These calculated values have been blurred a little, so none is exact

crystal  space group  system  theory  remark  result
Si3N4  P63/m  In migration by the interstitial mechanism, β-phase, charge +1  approximate r2SCAN  -  hopping barrier for long-range diffusion (along [0 0 1]) 0.26 eV
fluorite-type CoSi2  -  B_Si bound to a nearest-neighbour Si vacancy  approximate r2SCAN  -  rate-limiting migration barrier (in all three dimensions) 0.89 eV
GeO2  P42/mnm  Hf migration by the interstitial mechanism, rutile, charge +4  approximate HSE06  In r2SCAN a form with the displaced host atom further from the guest, or the host further rearranged, lies up to 0.7 eV below the lowest compact form  migration enthalpy (along [0 0 1]) 2.13 eV
WSe2  P63/mmc  S migration by the vacancy mechanism, bulk 2H, on Se's site, paired with a vacancy of Se, charge 0  approximate r2SCAN  -  migration enthalpy (within the (0 0 1) plane) 3.51 eV